{"compound": "CaIr2", "space_group": "Fd-3m, cubic", "method": "ML-r2SCAN meta-GGA", "ρ(300 K) [μΩ·cm]": 102}
{"compound": "ScCoIrAl", "space_group": "F-43m, cubic", "method": "ML-r2SCAN meta-GGA", "ρ(300 K) [μΩ·cm]": 11.5}
{"compound": "TaNb6Bi", "space_group": "Pm-3, cubic", "method": "ML-r2SCAN meta-GGA", "ρ(300 K) [μΩ·cm]": 64}
{"compound": "Sc6GaP2", "space_group": "Immm", "method": "ML-r2SCAN meta-GGA", "ρ(300 K) [μΩ·cm]": 129}
{"compound": "Ir5Ag6Bi", "space_group": "I4mm", "method": "ML-r2SCAN meta-GGA", "ρ(300 K) [μΩ·cm]": 24.7}
{"compound": "LiZn2Ga2", "space_group": "Amm2, orthorhombic", "method": "ML-r2SCAN meta-GGA", "ρ(300 K) [μΩ·cm]": 10.8}
{"compound": "Sc6NiSn2", "space_group": "P-62m", "method": "ML-r2SCAN meta-GGA", "ρ(300 K) [μΩ·cm]": 69}
{"compound": "CuIn2Se4", "space_group": "Fd-3m, cubic", "method": "ML-r2SCAN meta-GGA", "ρ(300 K) [μΩ·cm]": 72}
{"compound": "LiCu6Si4", "space_group": "P-6m2, hexagonal", "method": "ML-r2SCAN meta-GGA", "ρ(300 K) [μΩ·cm]": 14.7}
{"compound": "CaZn12", "space_group": "I-4", "method": "ML-PBEsol + spin-orbit coupling", "ρ(300 K) [μΩ·cm]": 12.4}
{"compound": "BaMn6Al2Te15", "space_group": "Pm, monoclinic", "method": "ML-r2SCAN meta-GGA", "ρ(300 K) [μΩ·cm]": 150}
{"compound": "TbCr4Al8", "space_group": "I4/mmm, tetragonal", "method": "ML-r2SCAN meta-GGA", "ρ(300 K) [μΩ·cm]": 57}